Machine-learning estimates, not calculations

{"formula": "hexagonal Al5C3N(0001)/cubic Ge(111)", "xc": "ML-r²SCAN+rVV10", "separation work [J m⁻²]": 0.9}
{"formula": "F-43m TiPtGe(110) on P4/nmm ThOSe(001)", "xc": "ML-r²SCAN+rVV10", "separation work [J m⁻²]": 1.1}
{"formula": "α-V3S(101)/hexagonal TaS2(0001)", "xc": "ML-r²SCAN+rVV10", "separation work [J m⁻²]": 2.2}
{"formula": "rutile-type IrO2(100)/orthorhombic LaFeO3(100)", "xc": "ML-r²SCAN+rVV10", "remark": "this method failed a lab check: work of separation", "separation work [J m⁻²]": 3.2}
{"formula": "P-3m1 PtTe2(0001) on Fm-3m AcH2(111)", "xc": "ML-r²SCAN+rVV10", "separation work [J m⁻²]": 1.6}
{"formula": "Pnma SrZrO3(001) on P63/mmc SrCuAs(10-12)", "xc": "ML-r²SCAN+rVV10", "separation work [J m⁻²]": 1.4}
{"formula": "Pmmn RuB2(001) on Fm-3m LaSb(100)", "xc": "ML-r²SCAN+rVV10", "separation work [J m⁻²]": 2.8}
{"formula": "rhombohedral Pd20Te7(11-20)/orthorhombic HfSi(001)", "xc": "ML-r²SCAN+rVV10", "separation work [J m⁻²]": 3.2}
{"formula": "trigonal Co2AlSi2(0001)/orthorhombic YGe3(010)", "xc": "ML-r²SCAN+rVV10", "separation work [J m⁻²]": 2.5}
{"formula": "Pmn21 Cu2CdSiS4(010) on I4/mmm Bi2O2Se(101)", "xc": "ML-r²SCAN+rVV10", "separation work [J m⁻²]": 0.4}
{"formula": "orthorhombic perovskite KNbO3(100)/cubic NaBr(110)", "xc": "ML-r²SCAN+rVV10", "separation work [J m⁻²]": 0.3}
{"formula": "tetragonal TaRu(110)/cubic CoSi(100)", "xc": "ML-r²SCAN+rVV10", "separation work [J m⁻²]": 4.5}
{"formula": "CsCl-type HoRh(100)/cubic K2SnCl6(110)", "xc": "ML-r²SCAN+rVV10", "remark": "this method failed a lab check: work of separation", "separation work [J m⁻²]": 2}
{"formula": "cubic BAs(111)A/rhombohedral SmSI(0001)", "xc": "ML-r²SCAN+rVV10", "separation work [J m⁻²]": 0.2}
{"formula": "tetragonal Si3Ge(210) [diamond structure (310)]/B1 LiF(100)", "xc": "ML-r²SCAN+rVV10", "separation work [J m⁻²]": 0.4}
{"formula": "C2/m Ni3Sn4(20-1) on P2/c YTaO4(001)", "xc": "ML-r²SCAN+rVV10", "remark": "this method failed a lab check: work of separation", "separation work [J m⁻²]": 0.7}
{"formula": "CuAu-type NbIr(100)/fcc Cu(100)", "xc": "ML-r²SCAN+rVV10", "separation work [J m⁻²]": 3.9}
{"formula": "delafossite PtCoO2(11-20)/CsCl-type TiRe(100)", "xc": "ML-r²SCAN+rVV10", "separation work [J m⁻²]": 4.2}
{"formula": "P4/mbm YB4(100) on P6/mmm NbAu2(10-10)", "xc": "ML-r²SCAN+rVV10", "separation work [J m⁻²]": 3.4}
{"formula": "cubic Fe3O4(100)/tetragonal ZnSnAs2(100)", "xc": "ML-r²SCAN+rVV10", "remark": "this method failed a lab check: work of separation", "separation work [J m⁻²]": 1.1}
{"formula": "orthorhombic Zr3AlN(001)/triclinic In4Sn3O12(100)", "xc": "ML-r²SCAN+rVV10", "remark": "this method failed a lab check: work of separation", "separation work [J m⁻²]": 3.5}
{"formula": "body-centered cubic K(110)/B2 PrCd(110)", "xc": "ML-r²SCAN+rVV10", "separation work [J m⁻²]": 0.7}
{"formula": "hexagonal Pm(0001)/β-DyH2(111)", "xc": "ML-r²SCAN+rVV10", "separation work [J m⁻²]": 2}
{"formula": "hexagonal Ru(10-10)/cubic PbSe(100)", "xc": "ML-r²SCAN+rVV10", "remark": "this method failed a lab check: work of separation", "separation work [J m⁻²]": 2.2}
{"formula": "hexagonal AuSn(10-11)/tetragonal TaO2(110)", "xc": "ML-r²SCAN+rVV10", "separation work [J m⁻²]": 1.2}
{"formula": "I4/mmm Pt2Si(101) on R-3m KHoS2(0001)", "xc": "ML-r²SCAN+rVV10", "remark": "this method failed a lab check: work of separation", "separation work [J m⁻²]": 0.5}
{"formula": "tetragonal WSi2(110)/hexagonal MnAs(10-10)", "xc": "ML-r²SCAN+rVV10", "separation work [J m⁻²]": 2}
{"formula": "hexagonal MgB2(10-10)/orthorhombic Ca2Ge(100)", "xc": "ML-r²SCAN+rVV10", "remark": "this method failed a lab check: work of separation", "separation work [J m⁻²]": 1.8}
{"formula": "P-6m2 NbN(10-10) on Pm-3m TmIn3(100)", "xc": "ML-r²SCAN+rVV10", "separation work [J m⁻²]": 2}
{"formula": "hexagonal TlInS2(0001)/orthorhombic GeSe(100)", "xc": "ML-r²SCAN+rVV10", "separation work [J m⁻²]": 0.3}
{"formula": "cubic LaZn(111)/rhombohedral NaRhO2(0001)", "xc": "ML-r²SCAN+rVV10", "remark": "this method failed a lab check: work of separation", "separation work [J m⁻²]": 1.8}
{"formula": "R-3m LaCuO2(01-12) on P-1 Nb2Se9(001)", "xc": "ML-r²SCAN+rVV10", "separation work [J m⁻²]": 0.4}